Surrogate-model predictions

Calculations on the V_Ga–N_i complex in wurtzite GaN [P6_3mc] with ML-estimated DFT-HSE06 (remark: shallow levels aren't counted) yield a transition level above valence band (+1/0) of 1.08 eV.
Calculations on Br hopping between interstitial positions in rhombohedral F1 O1 Y1 [R-3m] (rhombohedral, singly positive) with surrogate DFT-r2SCAN yield a migration barrier of 1.1 eV.
With estimated DFT-HSE06, we obtain for the K_Zr–Be_i complex in m-ZrO2 a binding energy (positive if they attract) (K_Zr(-3) + Be_i(0) → K_Zr–Be_i(-3)) of 0.54 eV.
With ML-estimated DFT-HSE06, we obtain for the Mg_B–Na_i complex in h-BN a binding energy (positive if they attract) (between neutral defects) of 5.39 eV.
With estimated DFT-HSE06, we obtain for the B_C–Cu_Si complex in zinc-blende SiC (remark: shallow levels aren't counted) a transition level above valence band (-1/-2) of 1.46 eV.
Calculations on Li on Hf's site next to interstitial C in HfO2 [Pca21] with ML-DFT-HSE06 yield a binding energy (positive if they attract) (Li_Hf(-3) + C_i(0) → Li_Hf–C_i(-3)) of 1.15 eV.
With surrogate DFT-HSE06, we obtain for the Hf_Si–P_O complex in alpha-quartz SiO2 (remark: shallow levels aren't counted) a transition level above valence band (+5/+4) of 0.36 eV.
Calculations on Ag on Si's site next to interstitial Co in diamond cubic Si [Fd-3m] with surrogate DFT-HSE06 yield a binding energy (positive if they attract) (between neutral defects) of 1.4 eV.
Calculations on the I_O–Nb_Al complex in alpha-Al2O3 with surrogate DFT-HSE06 (remark: shallow levels aren't counted) yield a transition level above valence band (+2/+1) of 4.36 eV.
Calculations on Zr migration by the interstitial mechanism in BAs [F-43m] (zinc-blende, charge +1) with surrogate DFT-r2SCAN yield a migration barrier of 2.99 eV.
With ML-estimated DFT-HSE06, we obtain for C hopping between interstitial positions in hexagonal N4 Si3 [P6_3/m] (β-phase, net charge 0) a migration barrier of 1.14 eV.
Calculations on Sr migration by the interstitial mechanism in BeO [P63mc] (wurtzite, charge +2) with surrogate DFT-r2SCAN yield a migration barrier of 1.43 eV.
With ML-DFT-r2SCAN, we obtain for Fe hopping between interstitial positions in tetragonal O1 Sn1 [P4/nmm] (tetragonal, singly positive) a migration barrier of 0.56 eV.
Calculations on the Br_O–Mg_In complex in monoclinic Ga1 In1 O4 Zn1 [P2/m] (an ordered alloy) with ML-predicted DFT-HSE06 yield a binding energy (positive if they attract) (Br_O(+2) + Mg_In(+1) → Br_O–Mg_In(+3)) of 1.26 eV.
With surrogate DFT-HSE06, we obtain for the Na_Zn–Cl_i complex in zincite (ZnO) a binding energy (positive if they attract) (Na_Zn(-1) + Cl_i(+1) → Na_Zn–Cl_i(0)) of 0.92 eV.
Calculations on the In_Ce–Si_O complex in cubic CeO2 with ML-predicted DFT-HSE06 yield a binding energy (positive if they attract) (In_Ce(-1) + Si_O(+6) → In_Ce–Si_O(+5)) of 2 eV.
Calculations on the Ti_Ga–V_As complex in cubic GaAs with ML-predicted DFT-HSE06 yield a binding energy (positive if they attract) (between neutral defects) of 0.99 eV.
With ML-predicted DFT-r2SCAN, we obtain for S migration by the interstitial mechanism in ZnSe [F-43m] (zinc-blende, charge +2) a migration barrier of 0.98 eV.
With ML-DFT-HSE06, we obtain for Sc on Ga's site next to Se on P's site in zinc-blende GaP [F-43m] a binding energy (positive if they attract) (Sc_Ga(0) + Se_P(+1) → Sc_Ga–Se_P(+1)) of 0.15 eV.
Calculations on the Y_Zr–Cr_i complex in monoclinic ordered Hf0.5Zr0.5O2 [Pc] (an ordered alloy) with ML-estimated DFT-HSE06 (remark: shallow levels aren't counted) yield a transition level above valence band (-1/-2) of 5 eV.
With ML-estimated DFT-HSE06, we obtain for the Ga_Al–C_i complex in wurtzite AlN [P6_3mc] a binding energy (positive if they attract) (Ga_Al(0) + C_i(0) → Ga_Al–C_i(0)) of 0.1 eV.
With ML-predicted DFT-HSE06, we obtain for I on P's site next to interstitial vanadium (V, which isn't a vacancy) in zinc-blende InP [F-43m] (remark: shallow levels aren't counted) a transition level above valence band (+3/+2) of 0.6 eV.
With surrogate DFT-HSE06, we obtain for the C_S–Hf_W complex in 2H-WS2 [P6_3/mmc] a binding energy (positive if they attract) (between neutral defects) of 0.51 eV.
With ML-estimated DFT-HSE06, we obtain for the As_O–C_O complex in monoclinic Ga2O3 (remark: shallow levels aren't counted) a transition level above valence band (+5/+3) of 1.05 eV.